In0.6875Ga0.3125As/Al0.875Ga0.125As0.4375Sb0.5625 on In0.25Ga0.75As(001) by ML-HSE06 + spin-orbit coupling (remark: this method failed a lab check) → band offset CBM(Al<sub>0.875</sub>Ga<sub>0.125</sub>As<sub>0.4375</sub>Sb<sub>0.5625</sub>) − CBM(In<sub>0.6875</sub>Ga<sub>0.3125</sub>As) 0.84 eV
interface of Si<sub>0.4375</sub>Ge<sub>0.4375</sub>Sn<sub>0.125</sub> with Si<sub>1−x</sub>Ge<sub>x</sub> (x = 0.375), coherently strained to (001)-oriented Si by ML-HSE06 + spin-orbit coupling (remark: this method failed a lab check) → band offset CBM(Si<sub>0.625</sub>Ge<sub>0.375</sub>) − CBM(Si<sub>0.4375</sub>Ge<sub>0.4375</sub>Sn<sub>0.125</sub>) 0.01 eV
GaAs0.4375Sb0.5625/In0.4375Ga0.5625As on AlAs0.5625Sb0.4375(001) by ML-HSE06 + spin-orbit coupling (remark: this method failed a lab check) → band offset CBM(In<sub>0.4375</sub>Ga<sub>0.5625</sub>As) − CBM(GaAs<sub>0.4375</sub>Sb<sub>0.5625</sub>) -0.47 eV
interface of Hg<sub>x</sub>Zn<sub>1−x</sub>S (x = 0.375) with Al<sub>0.625</sub>Ga<sub>0.375</sub>As<sub>0.5</sub>Sb<sub>0.5</sub>, coherently strained to (001)-oriented GaAs<sub>0.9375</sub>P<sub>0.0625</sub> by ML-HSE06 + spin-orbit coupling (remark: this method failed a lab check) → band offset CBM(Al<sub>0.625</sub>Ga<sub>0.375</sub>As<sub>0.5</sub>Sb<sub>0.5</sub>) − CBM(Hg<sub>0.375</sub>Zn<sub>0.625</sub>S) 0.73 eV
Al0.9375Ga0.0625As0.9375Sb0.0625/Ge on GaAs(001) by ML-HSE06 + spin-orbit coupling (remark: this method failed a lab check) → band offset CBM(Ge) − CBM(Al<sub>0.9375</sub>Ga<sub>0.0625</sub>As<sub>0.9375</sub>Sb<sub>0.0625</sub>) 0.00 eV
interface of Zn<sub>0.375</sub>Mg<sub>0.625</sub>Se<sub>0.625</sub>Te<sub>0.375</sub> with In<sub>0.625</sub>Al<sub>0.1875</sub>Ga<sub>0.1875</sub>As, coherently strained to (110)-oriented GaSb by ML-HSE06 + spin-orbit coupling (remark: this method failed a lab check) → band offset CBM(In<sub>0.625</sub>Al<sub>0.1875</sub>Ga<sub>0.1875</sub>As) − CBM(Zn<sub>0.375</sub>Mg<sub>0.625</sub>Se<sub>0.625</sub>Te<sub>0.375</sub>) -1.01 eV
interface of Hg<sub>x</sub>Mg<sub>1−x</sub>S (x = 0.4375) with ZnSe<sub>1−x</sub>Te<sub>x</sub> (x = 0.1875), coherently strained to (110)-oriented GaAs by ML-HSE06 + spin-orbit coupling (remark: this method failed a lab check) → band offset CBM(ZnSe<sub>0.8125</sub>Te<sub>0.1875</sub>) − CBM(Hg<sub>0.4375</sub>Mg<sub>0.5625</sub>S) 0.76 eV
interface of InAs<sub>1−x</sub>Sb<sub>x</sub> (x = 0.0625) with Zn<sub>x</sub>Mg<sub>1−x</sub>Se (x = 0.5625), coherently strained to (001)-oriented InAs<sub>0.375</sub>P<sub>0.625</sub> by ML-HSE06 + spin-orbit coupling (remark: this method failed a lab check) → band offset CBM(Zn<sub>0.5625</sub>Mg<sub>0.4375</sub>Se) − CBM(InAs<sub>0.9375</sub>Sb<sub>0.0625</sub>) 0.98 eV